Estimated by a model fitted to DFT

According to ML-estimated hybrid DFT (HSE06), a nearest-neighbor Ag(Si)–O(i) pair in diamond cubic Si has a complex binding energy (> 0 is attractive) for Ag(Si)^{-1} + O(i)^{0} → (Ag(Si)-O(i))^{-1} of 0.5 eV.
At the ML-predicted DFT (r2SCAN) level, Fe(i) migration in 3C-SiC [F-43m] (q=+1) shows a migration barrier of 2.57 eV.
According to surrogate hybrid DFT (HSE06), B on Al's site next to N on O's site in alpha-Al2O3 [R-3c] has a complex binding energy (> 0 is attractive) for B(Al)^{-2} + N(O)^{-1} → (B(Al)-N(O))^{-3} of -0.2 eV.
According to ML-estimated hybrid DFT (HSE06), Al on Hf's site next to interstitial Mn in HfO2 [Pca21] (remark: shallow levels aren't counted) has a (-2/-3) defect level above the top of the valence band of 5.78 eV.
At the estimated hybrid DFT (HSE06) level, a nearest-neighbor Hf(Al)–Na(i) pair in wurtzite AlN (remark: shallow levels aren't counted) shows a (+2/+1) defect level above the top of the valence band of 4.12 eV.
At the ML-hybrid DFT (HSE06) level, a nearest-neighbor Re(Zr)–O(i) pair in monoclinic ZrO2 [P21/c] (remark: shallow levels aren't counted) shows a (-1/-2) defect level below the bottom of the conduction band of 1.15 eV.
According to ML-predicted hybrid DFT (HSE06), P on Si's site next to interstitial H in alpha-quartz SiO2 [P3221] has a complex binding energy (> 0 is attractive) for E_F at midgap of -0.01 eV.
According to surrogate hybrid DFT (HSE06), a nearest-neighbor Si(O)–Mn(i) pair in beta-Ga2O3 has a complex binding energy (> 0 is attractive) for neutral defects of 1.71 eV.